Estimates for ideal, clean interfaces

Task: estimate the ML-estimated r2SCAN+rVV10 result for Pm-3m ScPd3(100) on P4/nmm CaHI(001) (remark: this method failed a lab check: work of separation).
Answer: work of separation 0.69 J/m²

Q: What does ML-estimated r2SCAN+rVV10 give for trigonal Ta<sub>2</sub>C (0001) on MAX-phase Ti<sub>2</sub>AlN (0001)?
A: The work of separation is 6.14 J/m².

Task: estimate the ML-estimated r2SCAN+rVV10 result for β′-NbRu (101) on hexagonal Hf<sub>2</sub>S (0001).
Answer: work of separation 4.22 J/m²

Q: What does ML-estimated r2SCAN+rVV10 give for I4/mcm CuAl2(110) on Pm-3m RuAl(110)?
A: The work of separation is 3.82 J/m².

Task: estimate the ML-estimated r2SCAN+rVV10 result for cubic LaMg<sub>2</sub> (111) on fcc Rh (111).
Answer: work of separation 3.94 J/m²

Q: What does ML-estimated r2SCAN+rVV10 give for hexagonal Pt<sub>2</sub>Ge (11-21) on cubic Pd<sub>3</sub>Sn (111)?
A: The work of separation is 2.72 J/m².

Task: estimate the ML-estimated r2SCAN+rVV10 result for tetragonal Mo<sub>5</sub>Ge<sub>3</sub> (101) on cubic SrTl (111).
Answer: work of separation 2.02 J/m²

Task: estimate the ML-estimated r2SCAN+rVV10 result for tetragonal Ta<sub>5</sub>Si<sub>3</sub> (110) on tetragonal CuAl<sub>2</sub> (211).
Answer: work of separation 3.94 J/m²

Q: What does ML-estimated r2SCAN+rVV10 give for cubic La (111) on hexagonal GaN (0001)A (remark: this method failed a lab check: work of separation)?
A: The work of separation is 3.7 J/m².

Task: estimate the ML-estimated r2SCAN+rVV10 result for B2 HoMg (100) on tetragonal W<sub>2</sub>B (001).
Answer: work of separation 3.89 J/m²

Q: What does ML-estimated r2SCAN+rVV10 give for tetragonal TaP (103) on C15 MgCu<sub>2</sub> (110)?
A: The work of separation is 2.48 J/m².

Task: estimate the ML-estimated r2SCAN+rVV10 result for hexagonal Ru (10-11) on hexagonal Nb<sub>5</sub>N<sub>6</sub> (10-10).
Answer: work of separation 4.68 J/m²